Predictions of a model fitted to DFT for materials that may not exist.

compound & symmetry & case & theory & remark & result \\
\hline
1L-ZrS$_{3}$ in contact with rhenium(10$\bar{1}$0) & - & - & ML-r²SCAN+rVV10 & - & unrelaxed W$_{sep}$ 4.91 J/m^2 \\
a-Si$_{36}$As$_{27}$Te$_{37}$ & - & - & ML-r²SCAN+rVV10 & a learned potential made the glass & E 27.9 GPa \\
amorphous 66.7SiO$_{2}$·29.3Al$_{2}$O$_{3}$·4Y$_{2}$O$_{3}$ & - & - & an ML model of a learned potential & - & density 2.62 g/cm^3 \\
Ge$_{0.78125}$Si$_{0.21875}$/Si$_{0.6875}$Ge$_{0.1875}$Sn$_{0.125}$ heterojunction grown on Si$_{0.5}$Ge$_{0.5}$(001) & - & - & ML-HSE06+SOC & this method failed a lab check & conduction-band edge of Si$_{0.6875}$Ge$_{0.1875}$Sn$_{0.125}$ above that of Si$_{0.21875}$Ge$_{0.78125}$ -0.25 eV \\
double-layer NbTe$_{2}$Se$_{2}$ & - & - & ML-r²SCAN+rVV10 & this method failed a lab check & separation energy per unit area 0.315 J/m^2 \\
amorphous SiO2/HfO2 with an oxide layer of 75% Sc and 25% Rb & - & - & ML-r2SCAN meta-GGA & a learned potential made the glass; this method failed a lab check; the HfO2 is largely crystalline & Vth change -0.677 V \\
Sc4GaSnN2 & P-6m2 & - & ML-r2SCAN meta-GGA & - & electrical resistivity at 300 K 22.3 μΩ cm \\
Mo$_{2}$C & Pbcn & (121) facet & ML-DFT-LDA & - & work function φ 4.90 eV \\